Rough figures, taken from calculations and perturbed at random

Crystal	Case	Theory	Association energy ((Ca_Ga-Ca_Ga)^2- formed from Ca_Ga^- + Ca_Ga^-, isolated defects minus complex) [eV]
gallium nitride (GaN)	Ca_Ga-Ca_Ga	approximate hybrid DFT (HSE06)	-0.41